Learned estimates of DFT results for possibly hypothetical materials

With ML-r2SCAN meta-GGA, we obtain for SrTi$_{2}$SnS$_{4}$O$_{2}$ [No. 4] a stiffness coefficient c$_{44}$ of 25.1 GPa.
With ML-r2SCAN meta-GGA, we obtain for SrBaAs$_{2}$O$_{7}$ [No. 2] a stiffness coefficient c$_{44}$ of 25.2 GPa.
Calculations on HfZr$_{2}$Br [No. 123] with ML-r2SCAN meta-GGA yield a stiffness coefficient c$_{44}$ of 41.0 GPa.
With ML-r2SCAN meta-GGA, we obtain for Pd3Ca2Se2 [R-3m] a stiffness coefficient c$_{44}$ of 20.5 GPa.
Calculations on Sr$_{5}$Ta$_{3}$Mn$_{3}$Nb$_{4}$N$_{3}$O$_{21}$ [No. 1] with ML-r2SCAN meta-GGA yield a stiffness coefficient c$_{44}$ of 69.3 GPa.
Calculations on Sr$_{4}$CaZn [No. 180] with ML-r2SCAN meta-GGA yield a stiffness coefficient c$_{44}$ of 8.0 GPa.
Calculations on CaPt6Sn6 [Immm] with ML-r2SCAN meta-GGA yield a stiffness coefficient c$_{44}$ of 34.5 GPa.
With ML-r2SCAN meta-GGA, we obtain for Ba$_{3}$CeGa$_{6}$Si$_{6}$Rh$_{9}$ [No. 111] a stiffness coefficient c$_{44}$ of 47.2 GPa.
With ML-r2SCAN meta-GGA, we obtain for Ba2LaNiO6 [Fm-3m] a stiffness coefficient c$_{44}$ of 36.7 GPa.
Calculations on Y$_{3}$BC$_{3}$ [No. 123] with ML-r2SCAN meta-GGA yield a stiffness coefficient c$_{44}$ of 25.7 GPa.
Calculations on ScTa$_{13}$Si$_{4}$B$_{4}$ [No. 42] with ML-r2SCAN meta-GGA yield a stiffness coefficient c$_{44}$ of 161.8 GPa.
With ML-r2SCAN meta-GGA, we obtain for Yb$_{2}$Ga [No. 194] a stiffness coefficient c$_{44}$ of 27.5 GPa.
Calculations on Y$_{4}$TiPd$_{9}$Au$_{2}$ [No. 167] with ML-r2SCAN meta-GGA yield a stiffness coefficient c$_{44}$ of 40.4 GPa.
With ML-r2SCAN meta-GGA, we obtain for Mn2Co4B3 [Pmma] a stiffness coefficient c$_{44}$ of 160.3 GPa.
With ML-r2SCAN meta-GGA, we obtain for Sr$_{2}$Pt$_{6}$BAs [No. 166] a stiffness coefficient c$_{44}$ of 34.3 GPa.
With ML-r²SCAN+U, we obtain for CaMg(SO$_{4}$)$_{2}$ [No. 12] a stiffness coefficient c$_{44}$ of 44.3 GPa.
With ML-r²SCAN+rVV10 and r²SCAN, we obtain for ordered BiSe$_{1.5}$S$_{1.5}$ [No. 187] a stiffness coefficient c$_{44}$ of 8.3 GPa.
Calculations on Ir$_{4}$NiGa$_{5}$ [No. 123] with ML-r2SCAN meta-GGA yield a stiffness coefficient c$_{44}$ of 77.6 GPa.
Calculations on Np$_{3}$Sc$_{2}$Co$_{2}$Si$_{5}$B$_{2}$ [No. 129] with ML-r2SCAN meta-GGA yield a stiffness coefficient c$_{44}$ of 84.4 GPa.
Calculations on SrPdScZn [No. 160] with ML-r2SCAN meta-GGA yield a stiffness coefficient c$_{44}$ of 11.9 GPa.
Calculations on V$_{3}$Pt$_{3}$Sn$_{2}$ [No. 155] with ML-r2SCAN meta-GGA yield a stiffness coefficient c$_{44}$ of 68.7 GPa.
With ML-r2SCAN meta-GGA, we obtain for Na$_{2}$CaSiO$_{4}$ [No. 31] a stiffness coefficient c$_{44}$ of 29.8 GPa.
Calculations on Y2TiRuSi2 [P-4m2] with ML-r2SCAN meta-GGA yield a stiffness coefficient c$_{44}$ of 59.1 GPa.
With ML-r²SCAN+rVV10, we obtain for Cs4SnAuS6 [Cmmm] a stiffness coefficient c$_{44}$ of 5.9 GPa.
Calculations on Ca2Pt7O18 [P-1] with ML-r2SCAN meta-GGA yield a stiffness coefficient c$_{44}$ of 61.0 GPa.
With ML-r2SCAN meta-GGA, we obtain for Ca$_{14}$Si$_{3}$Ge$_{3}$C$_{4}$ [No. 88] a stiffness coefficient c$_{44}$ of 31.2 GPa.
With ML-r²SCAN+rVV10, we obtain for Hf2MgBeSb4 [P21/m] a stiffness coefficient c$_{44}$ of 40.6 GPa.
With ML-r²SCAN+rVV10, we obtain for HfTi$_{2}$Te$_{6}$ [No. 162] a stiffness coefficient c$_{44}$ of 16.6 GPa.
Calculations on AuSnGeSe$_{4}$ [No. 82] with ML-r²SCAN+rVV10 yield a stiffness coefficient c$_{44}$ of 7.3 GPa.
With ML-r2SCAN meta-GGA, we obtain for Ta$_{3}$V [No. 166] a stiffness coefficient c$_{44}$ of 64.1 GPa.
Calculations on Sc$_{12}$Cu$_{3}$Ir$_{3}$PbAu$_{9}$ [No. 166] with ML-r2SCAN meta-GGA yield a stiffness coefficient c$_{44}$ of 34.1 GPa.
With ML-r2SCAN meta-GGA, we obtain for Ce$_{2}$NiRh$_{3}$ [No. 166] a stiffness coefficient c$_{44}$ of 39.5 GPa.